Calculated results with some random noise added

{"formula": "AlN", "sg": "P63mc", "case": "S_N–V_N pair with charge +2, wurtzite", "xc": "approximate r2SCAN", "remark": "The guest and the vacancy have formal charges of one sign, so they may repel, and be kept together only by the definition", "long-range migration barrier (within the (0 0 1) plane) [eV]": 4.67}
{"formula": "quartz-type GeO2", "case": "Si interstitial [0]", "xc": "approximate HSE06", "remark": "r2SCAN's barrier changed by +0.45 eV from the smaller supercell to the larger, so it may not be converged in the cell's size; In r2SCAN a form with the displaced host atom further from the guest, or the host further rearranged, lies up to 0.1 eV below the lowest compact form; At the highest saddle the closed shell isn't the lowest electronic state", "migration enthalpy (in all three dimensions) [eV]": 3.39}
{"formula": "TiO2", "sg": "P42/mnm", "case": "Ta_Ti with a neighbouring V_Ti, q = -3, rutile", "xc": "approximate r2SCAN", "long-range migration barrier (along [0 0 1]) [eV]": 1.7}
{"formula": "In2O3", "sg": "Ia-3", "case": "interstitial Au diffusion, bixbyite, charge +3", "xc": "approximate r2SCAN", "migration barrier (in all three dimensions) [eV]": 1.64}